According to ML-r²SCAN, Rb3YTa2O8 (space group P-3m1) has an in-plane (ab) hole effective mass of 6 m0.

According to ML-r²SCAN, La5Al8In6Ga4Ag4 (space group I4/mmm) has an elastic constant C66 of 44 GPa.

At the ML-r²SCAN level, TiW2AlB2 (space group P63/mmc) shows a reflectance at the dip of 44 %.

According to ML-r2SCAN+rVV10 shifted to the HSE06 gap, C6H4BrNO3 (space group P21/c) has a refractive index at 589 nm of 2.0.

At the ML-r²SCAN level, La4AuTe3 (space group Cmmm) shows a volume per atom of 34 Å³ per atom.

At the ML-r2SCAN with HSE06 band edges level, a niobium self-interstitial in Sr2NbN3 (space group C2/c) (in the growth limit that most favours this defect) (remark: further charges may be stable) shows a formation energy in the +1 charge state with the Fermi level at the valence band maximum of 1.5 eV.

According to ML-r²SCAN, Mn3FeSi4Mo16 (space group R-3) has an elastic constant C12 of 148 GPa.

According to ML-r²SCAN, GaNiAu6 (space group P3m1) has a mean sound speed of 1.3 km/s.